Estimates, from a fitted model

# ML-estimated thermal conductivity [W/(cm K)]; ML-estimated indentation hardness [GPa]; ML-estimated bulk modulus [GPa]; ML-estimated volume per atom [Å³/atom]; ML-estimated formation enthalpy [eV/at.]
NaGd(MoO4)2 | 0.0267 3.9 80 13.6 -2.5
NaLuW2O8 | 0.0285 4.8 117 12.2 -2.7
Ga3NiAs4 | 0.078 5.5 81 21 -0.35
F14H2HgP2 | 0.0096 1.4 14.1 12.9 -2.3
Na0.4K0.6CdAs | 0.0174 1.9 32.1 26 -0.49
CuH2Br2O7 | 0.0153 2.2 22.6 12.8 -0.34
Nb3.51Ge0.49 | 0.102 7.4 180 17.7 -0.17
Pr3NbO7 | 0.0093 7.1 120 14.5 -3.5
LiY0.8Lu0.2F4 | 0.0451 2.6 83 11.9 -4.1
ReC4O4 | 0.065 3.9 17.8 16.4 -0.66
YOBr (P4/nmm, tetragonal) | 0.0387 2.9 44.3 20 -3.3
NbSbIr (F-43m, cubic) | 0.077 5.6 177 19.3 -0.45
Cs2K3CaF7 | 0.0100 0.78 30.5 21 -3.2
ZnH2 | 0.0501 1.8 23.2 11.1 0.04
Ca2Ge0.05Si0.95 (Fm-3m, cubic) | 0.0164 2.4 40.5 28 -0.56
Rb7Bi6Br25 | 0.00294 0.40 12.3 37 -1.2
In3Al5O12 | 0.089 13 202 10.4 -2.9
F | 0.0233 0.52 4.01 15.2 -0.22
Sm2Se2O | 0.0185 3.9 82 22 -2.8
LaGeNS2 | 0.0221 4.1 57 21 -1.3
NiBiS2 | 0.0237 2.2 62 19.4 -0.39
OSb3 | 0.0167 2.1 48.4 24 -0.51
Y2Al5Rh3 | 0.172 8 127 17.2 -0.9
C9H8Cl2O3 | 0.0233 1.3 11.1 11.1 -0.21